{"formula": "Sr7HfMn2Ge21Ir21", "sg": "P-62m", "case": "V(Sr)^×, Sr-rich", "xc": "ML-r²SCAN", "ΔEf [eV]": 3.28}